These calculated values have been blurred a little, so none is exact.

The ΔE_seg per defect that approximate r2SCAN assigns to a Σ3(112) grain boundary in Ir with B in hole 1 and S for its roomy atom and Si for its tight atom is -1.1 eV.
Within approximate r2SCAN (Ansatz, on a learned potential's structure, mesh ang: 32), the ΔE_seg per defect for the Ru (10-11) grain boundary with C at interstitial site 3 comes to about -0.57 eV.
The predicted ΔE_seg per defect for a Σ11(332) grain boundary in Rh with C in hole 1, using approximate HSE06 (Ansatz, on a learned potential's structure, coarse mesh), is about -0.39 eV.
If approximate r2SCAN (Ansatz, on a learned potential's structure, mesh ang: 24) is used for the Cl-doped Ir Σ13(320) boundary (dopant on the loose substitutional site), the resulting ΔE_seg per defect is about -3.42 eV.
The approximate r2SCAN (VASP, on a learned potential's structure, cutoff ev: 450, grain ang: 14, mesh ang: 45, relaxed ang: 10, semicore: True) number for the ΔE_seg per defect of a Σ11(332) grain boundary in Mo with O for its roomy atom and S for its tight atom is -1.82 eV.
Density functional theory with approximate HSE06 (Ansatz, on a learned potential's structure, coarse mesh) puts the ΔE_seg per defect for a Σ11(332) rhodium grain boundary containing an interstitial carbon impurity at site 1 at about -0.24 eV.
The short answer is that the approximate r2SCAN ΔE_seg per defect for the O-doped Ru (11-22) grain boundary (dopant at interstitial position 1, large- and small-volume Ru sites both vacant) is -1.56 eV.
This section concerns a Σ27(115) grain boundary in Rh with P at interstitial site 1, whose ΔE_seg per defect in approximate r2SCAN (VASP, on a learned potential's structure, cutoff ev: 450, mesh ang: 32, semicore: True) is -1.5 eV.
In approximate r2SCAN (Ansatz, on a learned potential's structure, mesh ang: 24, spin orbit: True), the ΔE_seg per defect associated with W Σ9(114) GB (structure 2) + Cl_i (site 2) + Cl_W (large-volume site) is about -2.6 eV.
At the approximate HSE06 (VASP, on a learned potential's structure, coarse mesh) level, the ΔE_seg per defect for the Rh Σ5(210) grain boundary with S at interstitial site 1 is about -2.1 eV.
If approximate r2SCAN is used for the Ru (10-13) GB with O_i (site 1) + O_i (site 2) + O_Ru (tight site), the resulting ΔE_seg per defect is about -1.34 eV.
[approximate r2SCAN (VASP, on a learned potential's structure, cutoff ev: 450, mesh ang: 32, semicore: True)] The ΔE_seg per defect for the Rh Σ19(331) grain boundary co-doped with S in interstitial position 1 and N on the roomy Rh site is about -1.46 eV.
Using approximate r2SCAN (VASP, on a learned potential's structure, grain ang: 14, mesh ang: 32, relaxed ang: 10), we find that the ΔE_seg per defect for the Ru (11-21) grain boundary with S at interstitial site 1 is about -1.16 eV.
Entry for a 2-fold supercell of the Σ5(310) grain boundary in molybdenum with oxygen replacing the host atom at the large-volume site: approximate r2SCAN ΔE_seg per defect = -1.1 eV.
Method: approximate LDA (VASP, on a learned potential's structure, mesh ang: 32); property: ΔE_seg per defect; structure: the Rh Σ27(115) GB with S segregated to the large-volume substitutional site; value: -0.50 eV.
In this work, the ΔE_seg per defect for a Σ13(134) grain boundary in Rh with O in hole 2 at the approximate r2SCAN level is -1.0 eV.
For the ΔE_seg per defect for the Σ7(123) tungsten bicrystal interface with hydrogen incorporated interstitially at site 2, the approximate HSE06 (VASP, on a learned potential's structure, coarse mesh) value is about -0.60 eV.
